Estimated by a model fitted to DFT

Task: estimate the ML-estimated r²SCAN+rVV10 result for Fm-3m Ir2P(111) on P42/mnm MoO2(001).
Answer: ideal work of separation 2.02 J/m2